Estimated by a model fitted to DFT

Cmc21 Rb2S3(110) on P-6m2 GaSe(0001) / surrogate r2SCAN+rVV10 / ideal work of separation (W_sep): 0.2 J/m^2
Fm-3m Al(111) on Pnnm PtGe2(110) / surrogate r2SCAN+rVV10 / ideal work of separation (W_sep): 1.5 J/m^2
cubic CsBr(110) grown on orthorhombic YCrO3(100) / surrogate r2SCAN+rVV10 / ideal work of separation (W_sep): 0.6 J/m^2
hexagonal MgB2(10-11) grown on hexagonal Na3Sb(0001) / surrogate r2SCAN+rVV10 (remark: this method failed a lab check: work of separation) / ideal work of separation (W_sep): 0.7 J/m^2
cubic Ir3Ge7(110) grown on orthorhombic Cr3C2(101) / surrogate r2SCAN+rVV10 / ideal work of separation (W_sep): 3.2 J/m^2
P63/mmc V2AlC(10-10) on P63/mmc AuSn(10-11) / surrogate r2SCAN+rVV10 / ideal work of separation (W_sep): 1.7 J/m^2
Pnma Ni2Si(100) on Fm-3m Ca(110) / surrogate r2SCAN+rVV10 / ideal work of separation (W_sep): 2.7 J/m^2
B1 ErAs(100) grown on anti-ThCr2Si2-type La2BiO2(101) / surrogate r2SCAN+rVV10 / ideal work of separation (W_sep): 0.9 J/m^2
hexagonal ZrB2(0001) grown on body-centered cubic Mo(110) / surrogate r2SCAN+rVV10 / ideal work of separation (W_sep): 5.8 J/m^2
tetragonal TlInSe2(211) grown on rhombohedral CaCN2(01-12) / surrogate r2SCAN+rVV10 / ideal work of separation (W_sep): 0.5 J/m^2
cubic CsF(100) grown on rhombohedral InSe(0001) / surrogate r2SCAN+rVV10 / ideal work of separation (W_sep): 0.2 J/m^2
orthorhombic Ca3SiO(100) grown on trigonal SnSe2(0001) / surrogate r2SCAN+rVV10 / ideal work of separation (W_sep): 1.3 J/m^2
orthorhombic CaBr2(010) grown on tetragonal Ba2CaWO6(110) / surrogate r2SCAN+rVV10 / ideal work of separation (W_sep): 0.5 J/m^2
hexagonal Co(0001) grown on rhombohedral SbI3(0001) / surrogate r2SCAN+rVV10 (remark: this method failed a lab check: work of separation) / ideal work of separation (W_sep): 0.9 J/m^2
Pnma Ni3B(010) on P63/m Nb3S4(11-20) / surrogate r2SCAN+rVV10 / ideal work of separation (W_sep): 2.5 J/m^2
P42/nmc Nb4O5(100) on P21/c LaTaO4(100) / surrogate r2SCAN+rVV10 (remark: this method failed a lab check: work of separation) / ideal work of separation (W_sep): 1.7 J/m^2
interface between NiAl(110) and C49-type TiSi2(111) / surrogate r2SCAN+rVV10 (remark: this method has passed no lab check, and failed one on pairs that react) / separation work: 2.5 J/m^2
orthorhombic Ir2Si(010) grown on cubic La(100) / surrogate r2SCAN+rVV10 / ideal work of separation (W_sep): 3.7 J/m^2
tetragonal Mo2B(101) grown on monoclinic Ta2Te3(20-1) / surrogate r2SCAN+rVV10 / ideal work of separation (W_sep): 1.4 J/m^2
orthorhombic YGe3(010) grown on tetragonal Mo2B(001) / surrogate r2SCAN+rVV10 / ideal work of separation (W_sep): 4.6 J/m^2
hexagonal TiB2(10-11) grown on orthorhombic Hf3AlN(001) / surrogate r2SCAN+rVV10 / ideal work of separation (W_sep): 3.7 J/m^2
P-3m1 Co2AlSi2(01-11) on Pm-3m LaMg(111) / surrogate r2SCAN+rVV10 / ideal work of separation (W_sep): 2.3 J/m^2
cubic K2SiF6(110) grown on monoclinic Bi2In4S9(001) / surrogate r2SCAN+rVV10 / ideal work of separation (W_sep): 0.3 J/m^2
face-centered cubic Pt(111) grown on CsCl-type PrMg(110) / surrogate r2SCAN+rVV10 / ideal work of separation (W_sep): 4.1 J/m^2
P-4m2 InGaAs2(100) [zincblende (110)] on Ima2 Sr2In2O5(100) / surrogate r2SCAN+rVV10 / ideal work of separation (W_sep): 2 J/m^2
trigonal Ta2C(0001) grown on tetragonal MnAl(201) / surrogate r2SCAN+rVV10 / ideal work of separation (W_sep): 4.1 J/m^2
orthorhombic ScAlO3(100) grown on zinc-blende BN(110) / surrogate r2SCAN+rVV10 / ideal work of separation (W_sep): 2.1 J/m^2
hcp Er(10-10) grown on CsCl-type TbMg(110) / surrogate r2SCAN+rVV10 / ideal work of separation (W_sep): 2 J/m^2
L12 ThRh3(110) grown on cubic LaCd(100) / surrogate r2SCAN+rVV10 / ideal work of separation (W_sep): 4.3 J/m^2
Pm-3m VRh3(110) on C2/m AlNbO4(110) / surrogate r2SCAN+rVV10 (remark: this method failed a lab check: work of separation) / ideal work of separation (W_sep): 2 J/m^2
tetragonal MnF2(100) grown on SiC(100) [F-43m] / surrogate r2SCAN+rVV10 / ideal work of separation (W_sep): 1.8 J/m^2
L12 ThRh3(110) grown on body-centered cubic Li(100) / surrogate r2SCAN+rVV10 / ideal work of separation (W_sep): 2.8 J/m^2